Machine-learning estimates, not calculations

[surrogate r²SCAN+rVV10] Sn(100)/HfO₂(001) (tetragonal zirconia type) (remark: this method failed a lab check: a work of adhesion's change between two substrates): work of separation = 0.46 J/m²
[surrogate r²SCAN+rVV10] Ce(111)/CuAl2-structured Ta₂Si(101) (remark: this method has passed no lab check, and failed one on pairs that react): work of separation = 3.21 J/m²
[surrogate r²SCAN+rVV10] film of Pnnm OsP₂(010) on Pnma LaYO₃(110): work of separation = 1.56 J/m²
[surrogate r²SCAN+rVV10] film of Pm3̄m YPd₃(111) on Pm3̄n Mo₃Si(111): work of separation = 3.32 J/m²
[surrogate r²SCAN+rVV10] film of Pm3̄n Nb₃Au(111) on Fm3̄m Al(111): work of separation = 3.39 J/m²
[surrogate r²SCAN+rVV10] film of Pm3̄m LaMg(110) on I4/mcm V₅Si₃(100): work of separation = 2.79 J/m²
[surrogate r²SCAN+rVV10] Cmcm NiB(010) on P212121 BaGeO3(001) (remark: this method failed a lab check: work of separation): work of separation = 0.73 J/m²
[surrogate r²SCAN+rVV10] film of P4/mmm CoPt(100) on R3̄c LaAlO₃(112̄0) (remark: this method failed a lab check: work of separation): work of separation = 1.9 J/m²
[surrogate r²SCAN+rVV10] CuAu(101)/Ga₂O₃(010) (β-gallia type) (remark: this method failed a lab check: a work of adhesion's change between two substrates): work of separation = 1.44 J/m²
[surrogate r²SCAN+rVV10] F-43m BeS(110) on I41/a CaZnF4(101): work of separation = 1.52 J/m²
[surrogate r²SCAN+rVV10] film of P2₁/m PbTi₃O₇(100) on I4̄2m Cu₂CdSnS₄(001): work of separation = 0.44 J/m²
[surrogate r²SCAN+rVV10] film of Fd3̄m MgCu₂(100) on I4/mmm In(110): work of separation = 2.12 J/m²
[surrogate r²SCAN+rVV10] film of Cmcm LaRh(001) on P4̄3m Cu₃NbSe₄(110) (remark: this method failed a lab check: work of separation): work of separation = 1.88 J/m²
[surrogate r²SCAN+rVV10] film of I4/mmm In(001) on Pnma YCuS₂(100) (remark: this method failed a lab check: work of separation): work of separation = 0.48 J/m²
[surrogate r²SCAN+rVV10] I4/m Nb5Te4(100) on Pm-3m Cu3Au(110): work of separation = 0.97 J/m²
[surrogate r²SCAN+rVV10] film of Pnma PtGe(001) on Pm3̄n Nb₃Ge(100): work of separation = 3.45 J/m²